Neural-network predictions for known or invented materials (not calculations)

[ML-r2SCAN+U] Ge2VI6 [C2/m]: estimated band gap E_g = 2.23 eV
[ML-DFT-r2SCAN] La5Ti5V9 intermetallic [Pmmm]: estimated band gap E_g = 0.00 eV